Within ML-DD-r²SCANH with spin-orbit coupling, Y2ZrO5 (Pnma) is found to have an excess of the least direct gap over the band gap by DD-r2SCANH of 0.006 eV. cubic Na₂O (Fd-3m, No. 227) was studied in ML-DD-r²SCANH with spin-orbit coupling, where its excess of the least direct gap over the band gap by DD-r2SCANH equals 0.002 eV. Within ML-DD-r²SCANH with spin-orbit coupling, La2Se2S (R-3m) is found to have an excess of the least direct gap over the band gap by DD-r2SCANH of 0.392 eV. Within ML-DD-r²SCANH with spin-orbit coupling, orthorhombic Y₂ScSbO₇ (Imma, No. 74) is found to have an excess of the least direct gap over the band gap by DD-r2SCANH of 0.118 eV. orthorhombic K₃CrH₇ (Fmm2, No. 42) was studied in ML-DD-r²SCANH with spin-orbit coupling, where its excess of the least direct gap over the band gap by DD-r2SCANH equals 0.033 eV. triclinic CuMg₂GaSe₄ (P-1, No. 2) was studied in ML-DD-r²SCANH with spin-orbit coupling, where its excess of the least direct gap over the band gap by DD-r2SCANH equals 0.002 eV. Within ML-DD-r²SCANH with spin-orbit coupling, KCd6ScTe8 (P-3m1) is found to have an excess of the least direct gap over the band gap by DD-r2SCANH of 0.016 eV. tetragonal MgGa₂Te₄ (I-4, No. 82) was studied in ML-DD-r²SCANH with spin-orbit coupling, where its excess of the least direct gap over the band gap by DD-r2SCANH equals 0.244 eV. monoclinic Ca₂Ni₃HgF₁₂ (P2₁/c, No. 14) was studied in ML-DD-r²SCANH with spin-orbit coupling, where its excess of the least direct gap over the band gap by DD-r2SCANH equals 0.004 eV. Within ML-DD-r²SCANH with spin-orbit coupling, triclinic TaSbO₅ (P-1, No. 2) is found to have an excess of the least direct gap over the band gap by DD-r2SCANH of 0.134 eV. Within ML-DD-r²SCANH with spin-orbit coupling, orthorhombic Bi₂TiO₅ (Pnma, No. 62) is found to have an excess of the least direct gap over the band gap by DD-r2SCANH of 0.075 eV. orthorhombic Tl₂SnPoO₂ (Cmcm, No. 63) was studied in ML-DD-r²SCANH with spin-orbit coupling, where its excess of the least direct gap over the band gap by DD-r2SCANH equals 0.214 eV.